rhombohedral BeZn3C4O12 in No. 148; ML-r2SCAN; effective LO phonon energy ħω_LO 62.5 meV
tetragonal ScGa2Au4 intermetallic in No. 139; ML-r2SCAN; bulk-to-shear modulus ratio 4.91
triclinic scandium indium oxide ScIn4O9 in No. 1; ML-r²SCAN shifted to the HSE06 gap; direct optical absorption onset E_onset at 1 μm⁻¹ 2.11 eV
monoclinic Y6PdCu5 intermetallic in No. 14; ML-r2SCAN; hyperbolic bandwidth 0.000 eV
trigonal Rh3Ti intermetallic in No. 162; ML-r2SCAN; N(EF) 0.78 per eV per atom
film of Fm-3m Rh(110) on Fm-3m Cu(111), coincidence cell 4; ML-r²SCAN+rVV10; work function of Rh minus that of Cu -0.31 eV
BaYInO4 in P21/c; ML-r²SCAN+rVV10; Young modulus 145 GPa
rhombohedral RuBi4CrYb2O12 in No. 146, at 300 K; ML-r²SCAN+U; wave-like tunneling share of κL in percent 23.0
hexagonal strontium silver phosphide SrAgP in No. 194; ML-r2SCAN; ΘD from the first moment of the phonon DOS 273 K
rhombohedral VTc3GaLiO8 in No. 160; ML-r²SCAN+U; Young modulus 202 GPa
Fe2Zr8O19 in P-1; ML-r²SCAN+U; μ_0M_s 0.004 T
monoclinic iron palladium antimonide Fe3PdSb8 in No. 10; ML-r2SCAN; Drude plasma energy (maximum over directions) 3.68 eV
tetragonal SrBr2F8 in No. 82; ML-r2SCAN; hole DOS effective mass 23.1 m₀
triclinic potassium magnesium thallium hydride KMgTlH6 in No. 2; ML-r²SCAN shifted to the HSE06 gap; direct absorption coefficient at 589 nm 0.0 per μm
tetragonal Al2Pt2CuCoTi2 in No. 115; ML-r2SCAN; DOS(EF) (with SOC) 0.322 per eV per atom
tetragonal tantalum silicide Ta49Si23 in No. 89, neutral Ta monovacancy; ML-r2SCAN; net moment change per monovacancy (ΔM_vac) 0.002 Bohr magnetons